Approximate values from a learned model for possibly hypothetical materials (not first-principles results):

According to ML-DFT-PBEsol, Al₅Ga₈Ni₂Mo₂₁ (I4/mmm) has a net spin moment of 0.000 μB/atom.

According to ML-DFT-r2SCAN, FeCoSb₂ (Cm) has a net spin moment of 0.001 μB/atom.

At the ML-DFT-r2SCAN level, MnCo₃Ge₄ (R3) shows a net spin moment of 0.439 μB/atom.

At the ML-HSEsol level, BaIn₂O₄ (P4₁22) shows a net spin moment of 0.000 μB/atom.